Formula & Space group & Theory & K0 [GPa] \\
\hline
Sn4CaSr3O12 & R3c, no. 161 & ML-r2SCAN & 159 \\
TiThBa2O6 & P2_1/m, no. 11 & ML-r2SCAN & 122 \\